According to ML-RPBE, the (0001) facet of C4 Nb3 W1 in R$\bar{3}$m, rhombohedral has an adsorption energy of O by RPBE of -0.97 eV.